Task: estimate the ML-DFT-r2SCAN result for Pd8Sc3Zn [P-4, No. 81].
Answer: states at Fermi level 0.39 per eV per atom

Q: What does ML-DFT-r2SCAN give for Ta8SbS [C2/m, No. 12]?
A: The states at Fermi level is 0.6 per eV per atom.

Q: What does ML-DFT-r2SCAN give for Fe9P [P63/mmc]?
A: The states at Fermi level is 0.56 per eV per atom.

Q: What does ML-DFT-r2SCAN give for ZrWAl [R-3m]?
A: The states at Fermi level is 0.58 per eV per atom.